* Si-Ti-O glass (cation ratio Si:Ti = 82:18): an ML model of a learned potential density 2.3 g/cm³